Estimated by a model fitted to DFT

Formula; Functional; Remark; Work of separation [J/m²]
CrO2(101)/TiW(111) [bcc (111)] interface; surrogate r2SCAN+rVV10; -; 5.34
YPd3(100)/Ni2B(101) interface; surrogate r2SCAN+rVV10; -; 3.6
Ti(0001)–SrMoO3(110) (cubic perovskite type) interface; surrogate r2SCAN+rVV10; this method has passed no lab check, and failed one on pairs that react; 3.67
Ti2AlN(0001)/ScAlO3(100) interface; surrogate r2SCAN+rVV10; this method failed a lab check: work of separation; 2.79
Zr2N2S(0001)/Li2O(111) interface; surrogate r2SCAN+rVV10; -; 0.65
Pb(111)–C-terminated Ti3AlC(001) (antiperovskite type) interface; surrogate r2SCAN+rVV10; this method has passed no lab check, and failed one on pairs that react; 1.65
P-4m2 CdZnTe2(112) [zincblende (110)] on P6222 CrSi2(10-10); surrogate r2SCAN+rVV10; -; 1.5
HfSi(110)/Cu(110) interface; surrogate r2SCAN+rVV10; -; 3.21
Pm-3m LaMg(110) on P63/mmc LiO(11-20); surrogate r2SCAN+rVV10; this method failed a lab check: work of separation; 6.17
BaS3(101)/GaAs(111)B interface; surrogate r2SCAN+rVV10; -; 0.9
Si(110)/Si2N2O(100) interface; surrogate r2SCAN+rVV10; -; 3
Cu3Au(111)–TiO2(100) (rutile structure) interface; surrogate r2SCAN+rVV10; this method failed a lab check: a work of adhesion's change between two substrates; 0.76
CoSi(100)/BaZrN2(001) interface; surrogate r2SCAN+rVV10; this method failed a lab check: work of separation; 1.87
AuZn(100)/Hf5Te4(110) interface; surrogate r2SCAN+rVV10; -; 1.43
CoAl(110) on ThO2(110) (fluorite structure); surrogate r2SCAN+rVV10; this method failed a lab check: a work of adhesion's change between two substrates; 1.05
TaN(11-20) [P-62m]/PdSe2(001) interface; surrogate r2SCAN+rVV10; this method failed a lab check: work of separation; 0.49
Re(0001)–S-terminated Ti2SC(0001) (211 MAX type) interface; surrogate r2SCAN+rVV10; this method has passed no lab check, and failed one on pairs that react; 2.73
LaTaO4(100)/AlGaAs2(100) [zincblende (110)] interface; surrogate r2SCAN+rVV10; -; 1.28
TaSb2(10-1)/CaPtO3(010) interface; surrogate r2SCAN+rVV10; this method failed a lab check: work of separation; 1.04
Te(10-10)/PrOBr(001) interface; surrogate r2SCAN+rVV10; -; 0.22
Pm-3m SrMg(110) on P6/mmm NdGa2(10-11); surrogate r2SCAN+rVV10; -; 1.62
ZnSnSb2(110)/cubic GaN(110) interface; surrogate r2SCAN+rVV10; -; 1.14
LaPt2(111)/CuAu(101) interface; surrogate r2SCAN+rVV10; -; 2.67
PtAl(110)/Hf(0001) interface; surrogate r2SCAN+rVV10; -; 4.12
Imma BaAg2(011) on P-3m1 Ho2O2Se(01-11); surrogate r2SCAN+rVV10; this method failed a lab check: work of separation; 0.97
YB2(10-11)/LiI(110) interface; surrogate r2SCAN+rVV10; this method failed a lab check: work of separation; 0.76
CoGa(110)/BaB2Se6(001) interface; surrogate r2SCAN+rVV10; this method failed a lab check: work of separation; 0.91
Ti2GaN(0001)/BiFeO3(11-20) interface; surrogate r2SCAN+rVV10; this method failed a lab check: work of separation; 5.08
Os(0001)–O-terminated PdCoO2(0001) (delafossite type) interface; surrogate r2SCAN+rVV10; this method has passed no lab check, and failed one on pairs that react; 3.36
P63/mmc AlTi4N3(0001) on I4/mmm NbGa3(112); surrogate r2SCAN+rVV10; -; 4.05
NiS(10-11)/P(010) interface; surrogate r2SCAN+rVV10; this method failed a lab check: work of separation; 0.47
trigonal GeO2(10-11)/BaTiF6(01-12) interface; surrogate r2SCAN+rVV10; -; 1.23